Surrogate-model predictions for real and hypothetical materials.

[ML-r²SCAN] crystalline Ta3NbC4 gate on a-ZrO2 (remark: a learned potential made the glass): ideal work of separation with unrelaxed surfaces = 2.01 J/m2